{"formula": "monoclinic MnSb₂Te₄", "sg": "C2/m", "xc": "ML-TASK", "estimated Eg [eV]": 0.99}